Output of a DFT surrogate for materials that may not exist

| compound | functional | remark | static dielectric constant |
|---|---|---|---|
| amorphous Si50B37Li13 oxide | ML-r²SCAN | a learned potential made the glass | 4.26 |